| Compound | Space group | System | Method | Remark | Result |
|---|---|---|---|---|---|
| tetragonal aluminum vanadate (AlVO4) | I41/amd | - | ML-r2SCAN | - | average volume per atom 10 Å³/atom |
| rhombohedral Sc4V2Te3Se6S | R-3m | - | ML-r²SCAN+rVV10 | - | 44 component of the elastic stiffness tensor in Voigt notation 10 GPa |
| triclinic Hf3As7Cl7O12 | P-1 | - | ML-r2SCAN | - | cohesive energy per atom 4.7 eV/atom |
| ZrNbCSb | P-3m1 | - | ML-r2SCAN | - | lowest plasmon frequency 19 eV |
| BaO/Al2O3-doped SiO2 glass (11.8 mol% BaO and 7.5 mol% Al2O3) | - | - | ML-r²SCAN+rVV10 | a learned potential made the glass | average bond length 1.87 angstrom |
| tetragonal CaTl4InF10 | I4/mcm | - | ML-r²SCAN shifted to the HSE06 gap | - | birefringence Δn at 589 nm 0.024 |
| CaGeSiO5 | C2/c | F on O's site, in the growth that favours it most | ML-r²SCAN with HSE06 band edges | further charges may be stable | energy of formation for net charge +1 with the electron chemical potential at the VBM -2.3 eV |
| orthorhombic CaNi2Ga | Pmmn | - | ML-r2SCAN | - | minimum plasma energy ħω_p 1.9 eV |
| Ag2SiSe3 | Imm2 | - | ML-r²SCAN+rVV10 | - | optical reflectivity R at 450 nm 28 % |
| cubic Ti4GaCuNiIr2Rh | F-43m | - | ML-r2SCAN | - | average speed of sound 2.6 km/s |
| monoclinic Ge6H6NO6P | P21 | - | ML-r²SCAN+rVV10 | - | estimated slope of Eg versus the natural logarithm of volume 1.5 eV |
| tetragonal BaInSn3 | I4mm | - | ML-r2SCAN | - | Poisson's ratio σ 0.38 |
| tetragonal AlAsS4 | I41md | - | ML-r²SCAN shifted to the HSE06 gap | - | Abbe value 10 |
| hexagonal BaAl2Ga3 | P6/mmm | - | ML-r2SCAN | - | interband part of Im ε(ω) at a photon energy of 1.5 eV 31 |
| tetragonal Sr4Y3 | I4/mmm | - | ML-r2SCAN | - | absorption cross section per unit volume of a small sphere in water from 400 to 700 nm 40 μm²/μm³ |
| trigonal Ag4ZnCo7 | P-3m1 | - | ML-r2SCAN | - | B/G 2.9 |
| FrPdCl3 | I4/mmm | - | ML-r²SCAN+rVV10 | - | in-plane (ab) electron effective mass 1.4 mₑ |
| trigonal SrMgGe2F12 | P-3 | - | ML-r2SCAN | - | average volume per atom 13 Å³/atom |
| Li2Nb2SeTe3 | C2 | - | ML-r²SCAN + SOC | - | band gap Eg including spin-orbit coupling (r2SCAN) 0.6 eV |
| rhombohedral Sr2CdB6O12 | R-3 | - | ML-r2SCAN | - | longitudinal sound velocity 5.4 km/s |
| tetragonal Sr6CuW | I4/mmm | - | ML-r2SCAN | - | average speed of sound 1.9 km/s |
| monoclinic TlInO3 | Cm | - | ML-optB86b-vdW | - | average volume per atom 14 Å³/atom |
| tetragonal CdZnTe2 | I-42d | Na_{i} | ML-r²SCAN, against HSE06's band edges | - | ionization energy of the deepest defect level, measured from the nearer band edge 0.17 eV |
| tetragonal NiLiZn6 | P4/mmm | - | ML-r2SCAN | - | logarithmic volume derivative of the magnetic moment 3.0 |